trigonal InSi₂SbMo₄ (space group P-3m1) was studied in ML-r²SCAN, where its spectral width of the hyperbolic regime equals 0.000 eV.